These calculated values have been blurred a little, so none is exact

crystal	symmetry	case	method	remark	result
HfO2	Pca21	N on O's site next to Sc on Hf's site	approximate HSE06 hybrid DFT	-	transition level above valence band (+2/+1) 1.77 eV
α-quartz O2Si	P3221	sulfur substituting for oxygen adjacent to sulfur substituting for oxygen	approximate HSE06 hybrid DFT	-	transition level below conduction band (+2/+1) 6.37 eV
4H-CSi	P63mc	arsenic substituting for silicon adjacent to a missing silicon atom	approximate HSE06 hybrid DFT	As_Si–v_Si(0) can rearrange into a lower defect; As_Si–v_Si can rearrange into a lower defect	transition level above valence band (0/-1) 1.88 eV
AlN	-	carbon substituting for nitrogen adjacent to calcium substituting for aluminum	approximate HSE06 hybrid DFT	-	transition level above valence band (0/-1) 1.55 eV
corundum (Al2O3)	-	carbon substituting for aluminum adjacent to yttrium substituting for aluminum	approximate HSE06 hybrid DFT	-	transition level above valence band (+1/0) 4.28 eV
baddeleyite (O2Zr)	-	hafnium substituting for zirconium adjacent to hydrogen in an interstitial position	approximate HSE06 hybrid DFT	-	binding energy (positive if they attract) (Hf_Zr(0) + H_i(+1) → Hf_Zr–H_i(+1)) -0.72 eV
α-quartz GeO2	P3121	missing germanium atom	approximate HSE06 hybrid DFT	v_Ge(-4) may not be converged; v_Ge can rearrange into a lower defect	transition level below conduction band (-2/-4) 1.39 eV
AsGa	-	tellurium substituting for arsenic adjacent to a missing arsenic atom	approximate HSE06 hybrid DFT	the host may rearrange around Te_As–v_As(0); Te_As–v_As can rearrange into a lower defect; v_As can rearrange into a lower defect	binding energy (positive if they attract) (Te_As(+1) + v_As(-1) → Te_As–v_As(0)) 0.41 eV
GaInO4Zn	P2/m	aluminum substituting for zinc adjacent to tin substituting for gallium, ordered alloy phase	approximate HSE06 hybrid DFT	-	binding energy (positive if they attract) (Fermi level at mid-gap) 0.14 eV
bixbyite In2O3	Ia-3	C on O's site next to Zr on In's site	approximate HSE06 hybrid DFT	at or just beyond a band edge in HSE06	transition level above valence band (0/-1) 3.12 eV
Ge	-	substitutional antimony dopant adjacent to fluorine in an interstitial position	approximate HSE06 hybrid DFT	-	binding energy (positive if they attract) (Sb_Ge(+1) + F_i(-1) → Sb_Ge–F_i(0)) 0.14 eV